## Zr₀.₃₆Ta₀.₃₁Y₀.₂Sc₀.₁₃O₁.₉₉ glass
ML-DFT (r2SCAN) results
remark: a learned potential made the glass
εs: 21.3

## Nb₀.₈₈Ti₀.₀₉K₀.₀₃O₂.₃₉₅ glass
ML-DFT (r2SCAN) results
remark: a learned potential made the glass
εs: 24.6